KLiTe₂ in C2 (absolute temperature 300 K) was studied in ML-r2SCAN+rVV10, where its isotopically pure lattice thermal conductivity equals 0.76 W/(m K).